Estimates for ideal, clean interfaces

formula, method, remark, work of separation [J/m²]
Pm-3m YAg(100) on I-42d AgGaTe2(110), surrogate r²SCAN+rVV10, this method failed a lab check: work of separation, 2.3
hexagonal C(0001)/Co2Al9(001) stack, surrogate r²SCAN+rVV10, -, 0.35
YB12(111)/Ag3Sn(100) stack, surrogate r²SCAN+rVV10, -, 1.95
MnPt(110)/Na2S(111) stack, surrogate r²SCAN+rVV10, this method failed a lab check: work of separation, 0.72
Nb3Te(111)/Ru(0001) stack, surrogate r²SCAN+rVV10, -, 4.52
film of Ca(001) on MgF2(110), surrogate r²SCAN+rVV10, this method failed a lab check: a work of adhesion's change between two substrates, 0.64
Ru(10-10)/Si2N2O(110) stack, surrogate r²SCAN+rVV10, this method failed a lab check: work of separation, 2.2
Co2FeSi(100)/YPt3(110) stack, surrogate r²SCAN+rVV10, -, 4.74
Mo(110)/ScRh3(110) stack, surrogate r²SCAN+rVV10, -, 4.94
Pm-3m YMg(110) on Pnnm CrB4(101), surrogate r²SCAN+rVV10, -, 2.98
NdB6(111)/YPd3(111) stack, surrogate r²SCAN+rVV10, -, 3.18
R-3m PtCoO2(0001) on P63/mmc Ti2AlC(0001), surrogate r²SCAN+rVV10, -, 7.48
MnSb(10-11)/MgGeAs2(110) stack, surrogate r²SCAN+rVV10, this method failed a lab check: work of separation, 1.19
cubic TaN(100)/Bi2Te2S(0001) stack, surrogate r²SCAN+rVV10, this method failed a lab check: work of separation, 0.76
Fm-3m Fe3Al(110) on C2/m TiO(201), surrogate r²SCAN+rVV10, -, 3.12
LiPd(10-11)/hexagonal Co(10-10) stack, surrogate r²SCAN+rVV10, -, 2.77